Approximate values: calculated results with some random noise added.

Approximate r2SCAN+rVV10 with HSE06 band edges predicts the conduction-band edge of Sb$_{2}$S$_{3}$ above that of LaAlO$_{3}$ for the Pnma Sb$_{2}$S$_{3}$ (100)/R$\bar{3}$c LaAlO$_{3}$ (10$\bar{1}$4) heterointerface to be -2.18 eV.
Entry for the P4mm BaTiO$_{3}$ (110)/F$\bar{4}$3m ZnSe (110) heterointerface: approximate r2SCAN+rVV10 with HSE06 band edges conduction-band edge of BaTiO$_{3}$ above that of ZnSe = -1.89 eV.
The approximate r2SCAN+rVV10 with HSE06 band edges result for the conduction-band edge of ZrS$_{2}$ above that of GeO$_{2}$ of the P$\bar{3}$m1 ZrS$_{2}$ (0001)/P4$_{2}$/mnm GeO$_{2}$ (110) heterointerface is about 0.6 eV.
The approximate r2SCAN+rVV10 with HSE06 band edges prediction for the conduction-band edge of LaAlO$_{3}$ above that of Bi$_{2}$Te$_{3}$ of R-3c LaAlO3(01-12) on R-3m Bi2Te3(0001) is about 3.41 eV.
Turning to the I$\bar{4}$2d ZnGeAs$_{2}$ (110)/P3$_{1}$21 Se (10$\bar{1}$0) heterointerface, the approximate r2SCAN+rVV10 with HSE06 band edges conduction-band edge of ZnGeAs$_{2}$ above that of Se amounts to 0.44 eV.
Property: conduction-band edge of ZnS above that of KMgH$_{3}$; system: the P6$_{3}$mc ZnS (10$\bar{1}$0) [4H polytype]/Pm$\bar{3}$m KMgH$_{3}$ (100) heterointerface; approximate r2SCAN+rVV10 with HSE06 band edges value: about -0.60 eV.
Estimated conduction-band edge of MgSiAs$_{2}$ above that of Sr$_{2}$Ge for I-42d MgSiAs2(110) on Pnma Sr2Ge(001) (approximate r2SCAN+rVV10 with HSE06 band edges): 0.31 eV.
Turning to P-4m2 InGaSb2(100) [zincblende (110)] on F-43m GaAs(110), the approximate r2SCAN+rVV10 with HSE06 band edges conduction-band edge of InGaSb$_{2}$ above that of GaAs amounts to -1.07 eV.
For reference, the approximate r2SCAN+rVV10 with HSE06 band edges conduction-band edge of WS$_{2}$ above that of RbLaS$_{2}$ for WS2(0001) [P63/mmc] on top of RbLaS2(0001) [R-3m] is about -2.7 eV.
The approximate r2SCAN+rVV10 with HSE06 band edges functional places the conduction-band edge of MgAs$_{4}$ above that of AlAs for the P4$_{1}$2$_{1}$2 MgAs$_{4}$ (100)/F$\bar{4}$3m AlAs (110) heterointerface at about 0.42 eV.
Approximate r2SCAN+rVV10 with HSE06 band edges puts the conduction-band edge of SiO$_{2}$ above that of AlGaAs$_{2}$ for the I$\bar{4}$2d SiO$_{2}$ (100)/P$\bar{4}$m2 AlGaAs$_{2}$ (100) [zincblende (110)] heterointerface at about 2.29 eV.
As for the I4mm Pb$_{2}$ZrTiO$_{6}$ (110) [perovskite (100)]/P4$_{2}$/nmc ZrO$_{2}$ (001) heterointerface, the conduction-band edge of Pb$_{2}$ZrTiO$_{6}$ above that of ZrO$_{2}$ with approximate r2SCAN+rVV10 with HSE06 band edges comes out at about -0.8 eV.
With exchange and correlation described by approximate r2SCAN+rVV10 with HSE06 band edges, the conduction-band edge of Nb$_{2}$O$_{5}$ above that of ScF$_{3}$ for the C2/c Nb$_{2}$O$_{5}$ (001)/Pm$\bar{3}$m ScF$_{3}$ (110) heterointerface is about -3.08 eV.
Estimated conduction-band edge of CaTiO$_{3}$ above that of HfO$_{2}$ for the Pnma CaTiO$_{3}$ (010)/P4$_{2}$/nmc HfO$_{2}$ (100) heterointerface (approximate r2SCAN+rVV10 with HSE06 band edges): -2.34 eV.
Density functional theory with approximate r2SCAN+rVV10 with HSE06 band edges puts the conduction-band edge of CdS above that of BaSiO$_{3}$ for the F$\bar{4}$3m CdS (110)/P2$_{1}$2$_{1}$2$_{1}$ BaSiO$_{3}$ (001) heterointerface at about -2.69 eV.
